compound, space group, functional, result
SrYInTe4, Pbcn, ML-HSE06, estimated energy band gap 1.49 eV
CaGa3Sn3, P6_3/m, ML-r²SCAN, Drude plasma frequency 4.75 eV